Estimates, from a fitted model

For each compound: ML-estimated coefficient of thermal conductivity [W/mK]; ML-estimated highest zone-centre phonon frequency [cm-1]
tetragonal KSr2Cl5 (space group I4/mcm, no. 140) is 1.4 220
Tl(FeSe)2 is 1.8 260
RbRuO2 is 3.8 730
CsRbCl2 is 0.9 130
Hf3Te4Br is 1.4 200
YAlAu is 15 280
SnGe3O8 is 27 880
Ca3Al2Si3S12 is 1.8 580
CuBiBr2O (space group Cmcm) is 0.63 510
CaLaMgTaO6 is 2.5 800
Ca4GdTl2B5S16 is 1.0 860
CdZnCl4 is 1.3 290
GeZn3Se5 is 2.7 270
orthorhombic Cu2Zn0.97Co0.03AlF7 (space group Imma, no. 74) is 1.6 670
HfIN3Na6 is 1.9 600
Ba0.09Ge0.91F2 is 1.1 550
Co5Ge0.83Sb2.17 is 9 310
AlZnSnSb2P is 2.8 380
RbMgBi is 2.6 240
orthorhombic Br9Nb2Rb5S4 (space group Immm, no. 71) is 0.54 400
Rb6Bi4HBr19 is 0.27 390
Tm2MgSn2 is 16 230
CeOAsSe2 is 0.9 470
GeSb6Se10 (space group R-3m) is 0.77 210
KNiBr3 is 1.0 250
DyMo6S8 is 2.2 420
Rb2LiIn3Se6 is 1.0 320
Cs3B7O12 is 2.8 1500
CdI is 0.74 140
Sr2CaP2 is 2.5 240
ZrTlNi (space group F-43m) is 9 210
ScAs3O9 is 5.1 1000